Calculated results with some random noise added

HfO2 [Pca21], Sr on Hf's site next to Ti on Hf's site by approximate HSE06 (remark: the host may rearrange around Sr_Hf–Ti_Hf(0)) -> ε(0/-2) referenced to the valence band edge 1.76 eV
w-AlN, empty N lattice site with a single Be atom replacing Al as its nearest neighbour by approximate HSE06 (remark: at or just beyond a band edge in HSE06) -> (-1/-2) level measured from the valence band maximum 5.7 eV
hafnon, HfSiO4, complex of aluminum substituting for silicon and nitrogen substituting for oxygen by approximate HSE06 (remark: the host may rearrange around Al_Si–N_O(+2)) -> transition level above valence band (+3/+2) 1.73 eV
diamond (C), N at a C site by approximate HSE06 -> thermodynamic 0/-1 level above the valence band 4.57 eV
alpha-GaN, complex of manganese substituting for gallium and a vacant nitrogen site by approximate HSE06 -> +2/+1 charge-state transition energy above the VBM 0.84 eV
4H-SiC, complex of a P_C substitution and an O_i interstitial by approximate HSE06 (remark: P_C–O_i(+1) is lower with its parts further apart; at or just beyond a band edge in HSE06) -> +3/+1 level relative to the VBM -0.28 eV
α-Al2O3, nitrogen at an oxygen site paired with a vacant aluminum site by approximate HSE06 (remark: N_O–v_Al(-4) may not be converged; N_O–v_Al can rearrange into a lower defect) -> transition level above valence band (-3/-4) 4.74 eV
bulk 2H-WS2, Cl on S's site next to Mo on W's site by approximate HSE06 (remark: at or just beyond a band edge in HSE06) -> transition level above valence band (0/-1) 1.64 eV
HfZrO4 [Pc], substitutional Al on the Hf sublattice next to a Ta atom occupying a Hf site, an ordered alloy by approximate HSE06 -> 0/-1 charge-state transition energy above the VBM 4.87 eV
diamond cubic Si [Fd-3m], tellurium atom occupying a silicon site next to a vacant silicon site by approximate HSE06 -> +1/0 charge-state transition energy above the VBM 0.96 eV
α-quartz SiO2 [P3221], germanium on the silicon site beside a C_Si substitution by approximate HSE06 (remark: the host may rearrange around C_Si–Ge_Si(-2)) -> 0/-2 thermodynamic level (from VBM) 6.19 eV
rutile TiO2, nearest-neighbour configuration of Ga on the Ti sublattice and a single Mg atom replacing Ti by approximate HSE06 (remark: sensitive to the host's soft mode; Ga_Ti–Mg_Ti(0) may not be converged) -> transition level above valence band (0/-3) 0.05 eV